CaCu2Te2 (R-3m)
functional: ML-HSE06
predicted band gap E_g: 1.7 eV

Sn4TeS3 (Pm-3m)
functional: ML-HSE06
predicted band gap E_g: 0.0 eV

Ge5OSe4 (P2_1/c)
functional: ML-HSE06
predicted band gap E_g: 1.1 eV

SrEuBeH6 (F-43m)
functional: ML-HSE06
predicted band gap E_g: 1.9 eV